Machine-learning estimates for possibly hypothetical materials (not calculations):

We ran ML-r2SCAN+rVV10 on glassy tantalum silicon yttrium oxide (Si/(Ta+Si+Y) = 0.37, Y/(Ta+Si+Y) = 0.05) (remark: a learned potential made the glass) and found that its formation energy is -3.0 eV atom⁻¹.
When glassy SiYON (35.7 at.% Si, 1.1 at.% Y, 43.6 at.% O and 19.6 at.% N) is calculated with ML-r2SCAN+rVV10 (remark: a learned potential made the glass), the formation energy is -2.3 eV atom⁻¹.
We ran ML-r2SCAN+rVV10 on amorphous Hf70Si20Nb10 oxide (remark: a learned potential made the glass) and found that its formation energy is -3.5 eV atom⁻¹.
We ran ML-r2SCAN+rVV10 on amorphous Si90La6Ag4 oxide (remark: a learned potential made the glass) and found that its formation energy is -3.0 eV atom⁻¹.
We ran ML-r2SCAN+rVV10 on glassy indium tellurium zinc oxide (Te/(In+Te+Zn) = 0.47, Zn/(In+Te+Zn) = 0.06) (remark: a learned potential made the glass) and found that its formation energy is -1.5 eV atom⁻¹.
When glassy Ni–Ta–P (29 at.% Ni, 24 at.% Ta and 47 at.% P) is calculated with ML-r2SCAN (remark: a learned potential made the glass), the formation energy is -0.5 eV atom⁻¹.
When glassy Sb–Se–S (28 at.% Sb, 32 at.% Se and 40 at.% S) is calculated with ML-r2SCAN+rVV10 (remark: a learned potential made the glass), the formation energy is -0.1 eV atom⁻¹.
When glassy hafnium strontium zirconium oxide (Sr/(Hf+Sr+Zr) = 0.28, Zr/(Hf+Sr+Zr) = 0.06) is calculated with ML-r2SCAN+rVV10 (remark: a learned potential made the glass), the formation energy is -3.6 eV atom⁻¹.
When glassy silicon tantalum lanthanum oxide (Ta/(Si+Ta+La) = 0.17, La/(Si+Ta+La) = 0.09) is calculated with ML-r2SCAN+rVV10 (remark: a learned potential made the glass), the formation energy is -3.0 eV atom⁻¹.
We ran ML-r2SCAN on amorphous Fe54B21N20Ca5 (remark: a learned potential made the glass) and found that its formation energy is -0.1 eV atom⁻¹.
We ran ML-r2SCAN+rVV10 on glassy B–N (68 at.% B and 32 at.% N, 2.472 g/cc) (remark: a learned potential made the glass) and found that its formation energy is -0.5 eV atom⁻¹.
When amorphous Ba58Zr42 oxide is calculated with ML-r2SCAN+rVV10 (remark: a learned potential made the glass), the formation energy is -3.4 eV atom⁻¹.
When amorphous Al76La24 oxynitride with 18% N is calculated with ML-r2SCAN+rVV10 (remark: a learned potential made the glass), the formation energy is -3.0 eV atom⁻¹.
When glassy Ga/In-doped SnO2 (12 cation % Ga and 10 cation % In) is calculated with ML-r2SCAN+rVV10 (remark: a learned potential made the glass), the formation energy is -1.8 eV atom⁻¹.
We ran ML-r2SCAN+rVV10 on amorphous Si64Te36 oxide (remark: a learned potential made the glass) and found that its formation energy is -2.3 eV atom⁻¹.
We ran ML-r2SCAN+rVV10 on glassy Ga–Sb–Se (32 at.% Ga, 15 at.% Sb and 53 at.% Se) (remark: a learned potential made the glass) and found that its formation energy is -0.5 eV atom⁻¹.